Estimates for ideal, clean interfaces

With ML-predicted r²SCAN+rVV10, we obtain for hexagonal Ru(0001) with a CsCl-type TbMg(110) overlayer a work of separation of 3.7 J/m².

Calculations on orthorhombic CrB(111) with a tetragonal BaNb$_{4}$O$_{6}$(001) overlayer with ML-predicted r²SCAN+rVV10 yield a work of separation of 2 J/m².

With ML-predicted r²SCAN+rVV10, we obtain for hexagonal Ti$_{2}$GaC(0001) with a hexagonal Dy(0001) overlayer a work of separation of 3.2 J/m².

With ML-predicted r²SCAN+rVV10, we obtain for wurtz-stannite Cu$_{2}$MgSiSe$_{4}$(010) with an orthorhombic Rb$_{2}$S$_{3}$(110) overlayer a work of separation of 0.4 J/m².

Calculations on Ca(001) on CoSi2(110) (fluorite structure) with ML-predicted r²SCAN+rVV10 (remark: this method has passed no lab check, and failed one on pairs that react) yield a work of separation of 2.3 J/m².

With ML-predicted r²SCAN+rVV10, we obtain for I4/mmm SrGa4(112) on Fm-3m TbTe(100) a work of separation of 1.1 J/m².

With ML-predicted r²SCAN+rVV10, we obtain for Pm-3m FeCo(110) on P-4m2 AlGaAs2(112) [zincblende (110)] (remark: this method failed a lab check: work of separation) a work of separation of 2.4 J/m².

Calculations on enargite-type Cu$_{3}$PSe$_{4}$(010) with a cubic AuZn(111) overlayer with ML-predicted r²SCAN+rVV10 (remark: this method failed a lab check: work of separation) yield a work of separation of 1 J/m².

With ML-predicted r²SCAN+rVV10, we obtain for the wurtzite-type GaN(11−20)/Cr(110) interface (remark: this method failed its lab check) a work of separation of 2.9 J/m².

With ML-predicted r²SCAN+rVV10, we obtain for orthorhombic Sb$_{2}$Se$_{3}$(100) with a cubic LaPd$_{3}$(100) overlayer (remark: this method failed a lab check: work of separation) a work of separation of 1.8 J/m².

Calculations on cubic AgBr(110) with a cubic PbS(110) overlayer with ML-predicted r²SCAN+rVV10 yield a work of separation of 0.9 J/m².

Calculations on tetragonal NbPd$_{3}$(112) with a L12 ScRh$_{3}$(111) overlayer with ML-predicted r²SCAN+rVV10 yield a work of separation of 4.7 J/m².

Calculations on tetragonal MgF$_{2}$(110) with an orthorhombic Cu$_{2}$ZnSiS$_{4}$(110) overlayer with ML-predicted r²SCAN+rVV10 yield a work of separation of 0.3 J/m².

Calculations on Fm-3m LaN(100) on I-42d CuInS2(101) with ML-predicted r²SCAN+rVV10 yield a work of separation of 1 J/m².

Calculations on tetragonal CoGa$_{3}$(111) with a cubic Cu$_{3}$Au(111) overlayer with ML-predicted r²SCAN+rVV10 yield a work of separation of 2.3 J/m².

With ML-predicted r²SCAN+rVV10, we obtain for Fm-3m NaI(100) on P63mc MgTe(10-10) a work of separation of 0.3 J/m².

With ML-predicted r²SCAN+rVV10, we obtain for cubic LaSe(100) with a trigonal TiSe$_{2}$(0001) overlayer a work of separation of 1.6 J/m².

Calculations on orthorhombic ScGe(010) with a L12 TmIn$_{3}$(110) overlayer with ML-predicted r²SCAN+rVV10 yield a work of separation of 1.6 J/m².

With ML-predicted r²SCAN+rVV10, we obtain for hexagonal NiSb(10-10) with a cementite-type Cr$_{3}$C(011) overlayer a work of separation of 3.1 J/m².

With ML-predicted r²SCAN+rVV10, we obtain for P63/mmc Hf(10-11) on I-42d CuGaS2(101) (remark: this method failed a lab check: work of separation) a work of separation of 2.7 J/m².

With ML-predicted r²SCAN+rVV10, we obtain for tetragonal SrNb$_{4}$O$_{6}$(001) with a tetragonal Mo$_{3}$B$_{2}$(110) overlayer a work of separation of 2 J/m².

With ML-predicted r²SCAN+rVV10, we obtain for NaCl-type LiI(100) with a cubic TaIr$_{3}$(100) overlayer (remark: this method failed a lab check: work of separation) a work of separation of 0.9 J/m².

Calculations on the tugarinovite-type MoO$_{2}$(010)/Sc(0001) interface with ML-predicted r²SCAN+rVV10 (remark: this method has passed no lab check, and failed one on pairs that react) yield a work of separation of 4.1 J/m².

With ML-predicted r²SCAN+rVV10, we obtain for tetragonal SrMoO$_{4}$(001) with an orthorhombic CdP$_{2}$(100) overlayer a work of separation of 0.6 J/m².

Calculations on rhombohedral CdCN$_{2}$(01-12) with a tetragonal Mo$_{3}$B$_{2}$(100) overlayer with ML-predicted r²SCAN+rVV10 (remark: this method failed a lab check: work of separation) yield a work of separation of 1.6 J/m².

Calculations on pyroxene-type BiGaO$_{3}$(001) with a trigonal Ti$_{3}$O(10-11) overlayer with ML-predicted r²SCAN+rVV10 (remark: this method failed a lab check: work of separation) yield a work of separation of 3.1 J/m².

Calculations on Pm-3m LaPb3(110) on Pm-3m Ni3Ge(110) with ML-predicted r²SCAN+rVV10 yield a work of separation of 3.1 J/m².

Calculations on hexagonal CdSe(0001)A with a cubic LaNi$_{2}$(111) overlayer with ML-predicted r²SCAN+rVV10 (remark: this method failed a lab check: work of separation) yield a work of separation of 1.9 J/m².

With ML-predicted r²SCAN+rVV10, we obtain for α-CaF$_{2}$(111) with an orthorhombic Ni$_{3}$B(010) overlayer (remark: this method failed a lab check: work of separation) a work of separation of 0.9 J/m².

With ML-predicted r²SCAN+rVV10, we obtain for CsCl-type TbMg(100) with a body-centered cubic Na(100) overlayer a work of separation of 0.9 J/m².

Calculations on trigonal GaPO$_{4}$(0001) with a L12-ordered CuAu$_{3}$(111) overlayer with ML-predicted r²SCAN+rVV10 (remark: this method failed a lab check: work of separation) yield a work of separation of 1.3 J/m².

With ML-predicted r²SCAN+rVV10, we obtain for rhombohedral LaAlO$_{3}$(11-20) with a cubic RuAl(100) overlayer (remark: this method failed a lab check: work of separation) a work of separation of 2 J/m².